Rough figures, taken from calculations and perturbed at random

Calculations on Mg on Al's site next to interstitial H in wurtzite AlN (P63mc) with approximate DFT-HSE06 yield a transition level above valence band (0/-2) of 3.99 eV.